According to ML-DFT-r2SCAN, a-Sn₁₈.₈In₁₂.₃Al₅.₁O₆₃.₈ (remark: a learned potential made the glass) has a static dielectric constant ε_0 of 14.5.